Surrogate-model predictions

ML-estimated r2SCAN+rVV10 run on Ag(001)/ZrC(001) (rock salt type) interface (remark: this method has passed no lab check, and failed one on pairs that react) finished: interfacial cleavage energy = 1.53 J m⁻²
ML-estimated r2SCAN+rVV10 run on tetragonal ZrAl3(001)/cubic Ge(100) junction (remark: this method failed a lab check: work of separation) finished: work of separation (WoS) = 2.72 J m⁻²
ML-estimated r2SCAN+rVV10 run on CsCl-type VTc(100)/cubic CaO(100) junction (remark: this method failed a lab check: work of separation) finished: work of separation (WoS) = 1.52 J m⁻²
ML-estimated r2SCAN+rVV10 run on hexagonal NbN(10-10)/face-centered cubic Pt(100) junction finished: work of separation (WoS) = 2.98 J m⁻²
ML-estimated r2SCAN+rVV10 run on rhombohedral KErTe2(0001)/hexagonal WSe2(0001) junction finished: work of separation (WoS) = 0.25 J m⁻²
ML-estimated r2SCAN+rVV10 run on tetragonal SrNb4O6(001)/hexagonal Co(0001) junction finished: work of separation (WoS) = 1.63 J m⁻²
ML-estimated r2SCAN+rVV10 run on orthorhombic Y4C5(110)/trigonal CaCd2As2(0001) junction (remark: this method failed a lab check: work of separation) finished: work of separation (WoS) = 1.21 J m⁻²
ML-estimated r2SCAN+rVV10 run on cubic Rb2O(111)/B3 BeTe(100) junction finished: work of separation (WoS) = 0.53 J m⁻²
ML-estimated r2SCAN+rVV10 run on D0a Cu3Al(021)/monoclinic Ni3Sn4(100) junction finished: work of separation (WoS) = 2.83 J m⁻²
ML-estimated r2SCAN+rVV10 run on C2/c Cu6Sn5(001) on Fd-3m LiGa(111) finished: work of separation (WoS) = 1.49 J m⁻²
ML-estimated r2SCAN+rVV10 run on hexagonal Pt2B(0001)/orthorhombic CaAg(001) junction finished: work of separation (WoS) = 2.92 J m⁻²
ML-estimated r2SCAN+rVV10 run on palmierite-type Ba3V2O8(0001)/monoclinic MgWO4(010) junction finished: work of separation (WoS) = 0.55 J m⁻²
ML-estimated r2SCAN+rVV10 run on hexagonal La(0001)/rhombohedral HgIn(01-12) junction finished: work of separation (WoS) = 2.02 J m⁻²
ML-estimated r2SCAN+rVV10 run on Fe2P-type Pd2Si(0001)/hexagonal SrAg5(0001) junction finished: work of separation (WoS) = 2.34 J m⁻²
ML-estimated r2SCAN+rVV10 run on MAX-phase V2GaC(0001)/orthorhombic Ca2SnO4(010) junction (remark: this method failed a lab check: work of separation) finished: work of separation (WoS) = 4.16 J m⁻²
ML-estimated r2SCAN+rVV10 run on Sr(111)/VN(110) (rock salt type) interface (remark: this method has passed no lab check, and failed one on pairs that react) finished: interfacial cleavage energy = 2.29 J m⁻²